Surrogate-model predictions for possibly hypothetical materials (not calculations):

- CsAlSiO4 (Pna21): ML-r2SCAN bulk elastic modulus 52 GPa
- ytterbium magnesium copper hydride (Yb₆Mg₃Cu₂H₁₇) (Fmm2): ML-r2SCAN bulk elastic modulus 63 GPa
- Ca₂AsO₄ (Pbam): ML-r2SCAN bulk elastic modulus 120 GPa
- strontium beryllium tin antimonide (Sr₂BeSn₂Sb₄) (C2/m): ML-r2SCAN+rVV10 bulk elastic modulus 37.6 GPa
- copper indium phosphide (Cu₆InP₃) (P3m1): ML-r2SCAN+rVV10 bulk elastic modulus 106 GPa
- intermetallic Nb₁₄VSn (P4/mmm): ML-r2SCAN bulk elastic modulus 168 GPa
- barium gold magnesium germanide (BaAuMgGe₂) (Pmma): ML-r2SCAN bulk elastic modulus 59 GPa
- barium zirconium arsenide (Ba₄ZrAs₄) (P4̄3n): ML-r2SCAN+rVV10 bulk elastic modulus 39.4 GPa
- WOSe (P-3m1): ML-r2SCAN+rVV10 bulk elastic modulus 72 GPa
- LaPt2CuAl (P63/mcm): ML-r2SCAN bulk elastic modulus 127 GPa
- sodium calcium tantalum oxide (Na₃CaTaO₅) (Fmm2): ML-r2SCAN+rVV10 bulk elastic modulus 92 GPa
- Ba₃CaZnSc₂As₂O₅ (I4̄m2): ML-r2SCAN bulk elastic modulus 78 GPa